Surrogate-model predictions

P42/n Nb3Si(100) on Fm-3m Cu(110) / ML-r²SCAN+rVV10 / W_sep: 3.7 J/m²
SiC(11−20) (4H type) with a Co(0001) overlayer / ML-r²SCAN+rVV10 (remark: this method failed its lab check) / W_sep: 3.5 J/m²
fluorite-type CoSi2(110) with a Na(110) overlayer / ML-r²SCAN+rVV10 (remark: this method has passed no lab check, and failed one on pairs that react) / W_sep: 1.5 J/m²
cubic BAs(110) on orthorhombic SrCaGe(100) / ML-r²SCAN+rVV10 / W_sep: 0.9 J/m²
orthorhombic CaTi2O4(010) on cubic YZn(100) / ML-r²SCAN+rVV10 / W_sep: 2.4 J/m²
rhombohedral Y2C(10-14) on cubic Nb3Pt(100) / ML-r²SCAN+rVV10 / W_sep: 3 J/m²
hexagonal TaSi2(10-10) on hexagonal La(0001) / ML-r²SCAN+rVV10 / W_sep: 3 J/m²
TaN(10-11) (P-6m2) on hexagonal ZnS(10-10) / ML-r²SCAN+rVV10 (remark: this method failed a lab check: work of separation) / W_sep: 1.9 J/m²
cubic LaSn3(100) on orthorhombic Ag3PS4(100) / ML-r²SCAN+rVV10 (remark: this method failed a lab check: work of separation) / W_sep: 1.3 J/m²
fcc Au(100) on hexagonal LaGa2(10-11) / ML-r²SCAN+rVV10 / W_sep: 2.6 J/m²
body-centered tetragonal In(001) on tetragonal TiAl3(101) / ML-r²SCAN+rVV10 / W_sep: 2.2 J/m²
rock salt-type KCl(001) with a La(111) overlayer / ML-r²SCAN+rVV10 (remark: this method failed a lab check: a work of adhesion's change between two substrates) / W_sep: 0.4 J/m²